These calculated values have been blurred a little, so none is exact

Calculations on interstitial zirconium diffusion in La2O3 (space group P-3m1) (hexagonal, charge +4) with approximate r2SCAN yield a kinetic barrier to long-range diffusion (within the (0 0 1) plane) of 1.51 eV. With approximate r2SCAN, we obtain for the -3 state of the interstitial N atom in BeO (space group P63mc) (wurtzite) an activation energy for migration (in all three dimensions) of 3.28 eV. With approximate r2SCAN, we obtain for Ge_Si with a neighbouring V_Si in orthorhombic NiSi an energy barrier for diffusion (excluding formation) (along [0 1 0]) of 1.88 eV. Calculations on interstitial Au atoms with charge +1 in Sc2O3 (bixbyite) with approximate HSE06 yield a hopping barrier for long-range diffusion (in all three dimensions) of 1.36 eV. With approximate r2SCAN, we obtain for carbon migration by the vacancy mechanism in AlN (space group P63mc) (wurtzite, on N's site, paired with a vacancy of N, charge 0) a kinetic barrier to long-range diffusion (within the (0 0 1) plane) of 5.17 eV. Calculations on Ta_i carrying total charge +2 in Al2O3 (corundum, unpaired electrons: 1) with approximate HSE06 yield a migration energy (along [0 0 1]) of 2.7 eV. With approximate HSE06, we obtain for the Se_Si-V_Si pair [+1] in 4H-SiC (unpaired electrons: 1) a hopping barrier for long-range diffusion (within the (0 0 1) plane) of 6.17 eV. Calculations on diffusing La interstitials with charge +3 in Si3N4 (space group P63/m) (β-phase) with approximate r2SCAN yield a migration barrier (along [0 0 1]) of 0.03 eV. With approximate r2SCAN, we obtain for Mn substituting W and migrating via a W vacancy in W (space group Im-3m) (bcc) a migration barrier (in all three dimensions) of 2.08 eV. Calculations on vanadium interstitial migration in tetragonal strontium titanate (net charge +5) with approximate HSE06 yield a migration energy (Em) for three-dimensional transport of 1.78 eV. Calculations on migration of the vanadium interstitial in orthorhombic disilicon dinitride oxide (space group Cmc2_1) (charge state +2, unpaired electrons: 3) with approximate DFT (r2SCAN) yield an E_m along [0 0 1] of 0.45 eV. With approximate r2SCAN, we obtain for Be substituting Ga and migrating via a Ga vacancy in charge state -4 in GaSb (zinc-blende) (remark: The guest and the vacancy have formal charges of one sign, so they may repel, and be kept together only by the definition) a migration barrier (in all three dimensions) of 1.83 eV. With approximate r2SCAN, we obtain for Ta_Ti + V_Ti complex in hcp Ti an activation energy for migration (in all three dimensions) of 0.66 eV. Calculations on the +2 state of the Hf interstitial in GaAs (zinc-blende, unpaired electrons: 2) with approximate r2SCAN (remark: The search reached its limit of time before it had tried every likely hop, so a lower path is likelier than usual; If the spin changes on the way, to 0 unpaired electrons, the barrier in r2SCAN could be as low as 0.98 eV; If the spin changes on the way, to 0 unpaired electrons, the barrier in HSE06 could be as low as 1.01 eV) yield a migration barrier (in all three dimensions) of 1.97 eV. With approximate HSE06, we obtain for C atom at an interstitial site [0] in α-quartz SiO2 (remark: The r2SCAN search in 72 sites also met a path whose top is at only about 2.5 eV; The lowest form's or the saddle's largest moves, in the smaller cell and then in HSE06, add up to over 0.8 Å, so HSE06's value is less sure) a diffusion barrier (in all three dimensions) of 3.16 eV. With approximate HSE06, we obtain for H in interstitial configuration [-1] in LaAlO3 (rhombohedral) a long-range migration barrier (within the (0 0 1) plane) of 0.81 eV. Calculations on the 0 state of Mo atom at an interstitial site in Ge (space group Fd-3m) (diamond-cubic) with approximate HSE06 (remark: At the highest saddle the closed shell isn't the lowest electronic state; If the spin changes on the way, to 2 unpaired electrons, the barrier in r2SCAN in the smaller cell could be as low as 0.80 eV; If the spin changes on the way, to 4 unpaired electrons, the barrier in r2SCAN could be as low as 0.80 eV; If the spin changes on the way, to 4 unpaired electrons, the barrier in HSE06 could be as low as 0.87 eV) yield a kinetic barrier to long-range diffusion (in all three dimensions) of 1.37 eV. Calculations on interstitial P atoms, q = +5 in rutile GeO2 with approximate r2SCAN (remark: r2SCAN's barrier changed by +0.40 eV from the smaller supercell to the larger, so it may not be converged in the cell's size) yield a migration barrier (along [0 0 1]) of 1.46 eV. Calculations on Ar(i)^0 in bulk 2H-WS2 with approximate r2SCAN (remark: r2SCAN's barrier changed by -0.38 eV from the smaller supercell to the larger, so it may not be converged in the cell's size) yield an activation energy for migration (within the (0 0 1) plane) of 1.24 eV. With approximate r2SCAN, we obtain for platinum migration by the interstitial mechanism in HfZrO4 (space group Pc) (ordered ferroelectric, charge 0) a hopping barrier for long-range diffusion (along [1 0 0]) of 0.7 eV. With approximate r2SCAN, we obtain for mobile interstitial C [-2] in AlAs (zinc-blende) an activation energy for migration (in all three dimensions) of 0.63 eV. With approximate r2SCAN, we obtain for the -1 state of interstitially diffusing N in GaP (space group F-43m) (zinc-blende) a hopping barrier for long-range diffusion (in all three dimensions) of 2.05 eV. Calculations on W in interstitial configuration carrying total charge +4 in bixbyite In2O3 with approximate r2SCAN (remark: In r2SCAN a form with the displaced host atom further from the guest, or the host further rearranged, lies up to 1.2 eV below the lowest compact form; If the spin changes on the way, to 2 unpaired electrons, the barrier in r2SCAN could be as low as 1.58 eV; If the spin changes on the way, to 2 unpaired electrons, the barrier in HSE06 could be as low as 1.50 eV) yield a migration energy (in all three dimensions) of 1.98 eV. With approximate r2SCAN, we obtain for diffusing P interstitials with charge +5 in Y2O3 (space group Ia-3) (bixbyite) (remark: r2SCAN's barrier changed by -0.50 eV from the smaller supercell to the larger, so it may not be converged in the cell's size) a rate-limiting migration barrier (in all three dimensions) of 2.53 eV. Calculations on In migration by the interstitial mechanism in CaF2 (space group Fm-3m) (fluorite-type, charge +3) with approximate r2SCAN (remark: r2SCAN's barrier changed by -0.52 eV from the smaller supercell to the larger, so it may not be converged in the cell's size; In r2SCAN a form with the displaced host atom further from the guest, or the host further rearranged, lies up to 0.4 eV below the lowest compact form; The lowest form's or the saddle's largest moves, in the smaller cell and then in HSE06, add up to over 0.8 Å, so HSE06's value is less sure) yield a kinetic barrier to long-range diffusion (in all three dimensions) of 2.14 eV. Calculations on the -1 state of O on Si moving with a neighbouring V_Si in Si (space group Fd-3m) (diamond-cubic, unpaired electrons: 1) with approximate HSE06 (remark: The program warned of excitonic_instability at the lowest form or on the highest hop, so an electronic state may not be the lowest; In HSE06 the form with 3 unpaired electrons is 0.09 eV lower, and its own barrier is 2.28 eV) yield a long-range migration barrier (in all three dimensions) of 1.96 eV. With approximate r2SCAN, we obtain for Al_int in the +3 charge state in TiO2 (space group I41/amd) (anatase) a migration barrier (in all three dimensions) of 1.34 eV. Calculations on interstitially diffusing Na, q = +1 in InGaZnO4 (space group P2/m) (ordered crystalline) with approximate r2SCAN yield a migration barrier (along [0 1 0]) of 1.04 eV. With approximate HSE06, we obtain for Al_i^+1 in BAs (zinc-blende) (remark: In r2SCAN a form with the displaced host atom further from the guest, or the host further rearranged, lies up to 0.7 eV below the lowest compact form) an energy barrier for diffusion (excluding formation) (in all three dimensions) of 0.66 eV. Calculations on interstitially diffusing Cu in charge state +1 in WSe2 (bulk 2H) with approximate r2SCAN yield an activation energy for migration (within the (0 0 1) plane) of 0.49 eV. Calculations on interstitially diffusing N with charge +3 in SnO2 (space group P42/mnm) (rutile) with approximate r2SCAN yield a diffusion barrier (along [0 0 1]) of 0.89 eV. Calculations on Ga_Zr bound to a nearest-neighbour Zr vacancy in rock-salt ZrN with approximate r2SCAN (remark: The lowest form has the vacancy as far from the guest as the definition allows, so they may repel, and be kept together only by the definition) yield a migration barrier (in all three dimensions) of 3.05 eV.